Properties predicted by machine learning for known or invented materials

formula & space group & case & theory & remark & result \\
\hline
Mg6SeS5 & C2/m & Si-for-S substitution (Si_S), in the growth limit that most favours this defect & ML-r2SCAN with HSE06 band edges & further charges may be stable & formation energy with the Fermi level at midgap 2.7 eV \\
As2Te3 & R-3m & H interstitial (H_i) & an ML model of the study of a defect (r2SCAN+rVV10, against HSE06's band edges) & further charges may be stable & defect formation energy (DFE) with E_F at the center of the band gap, under defect-favoring growth conditions 1.5 eV \\
LiHg2InS4 & I-42m & interstitial S (S_i) & an ML model of the study of a defect (r2SCAN+rVV10, against HSE06's band edges) & further charges may be stable & defect formation energy (DFE) with E_F at the center of the band gap, under defect-favoring growth conditions 1.3 eV \\
HgIn4P4S & R3m & vacant Hg site (Va_Hg), in the growth limit that most favours this defect & ML-r2SCAN+rVV10 with HSE06 band edges & further charges may be stable & formation energy with the Fermi level at midgap 2.0 eV \\